Zn3Cr3Si2Ge4 (C2/m) by ML-DFT-r2SCAN → heat of formation 0.05 eV per atom
SrYCo4 (F-43m) by ML-DFT-r2SCAN → heat of formation 0.15 eV per atom
CsCuO2 (R-3) by ML-r2SCAN+U → heat of formation -1.01 eV per atom
Sc3In4Ga3Ge3O21 (P3m1) by ML-r2SCAN+rVV10 → heat of formation -2.38 eV per atom
LaScNb4CdGe3 (P2_1/m) by ML-DFT-r2SCAN → heat of formation -0.54 eV per atom
Mo8Se23(Se2) (P1) by ML-DFT-r2SCAN → heat of formation -0.53 eV per atom
SnPtSbO6 (P-31c) by ML-DFT-r2SCAN → heat of formation -1.24 eV per atom
HfZr3Nb4 (Pmmm) by ML-DFT-r2SCAN → heat of formation 0.09 eV per atom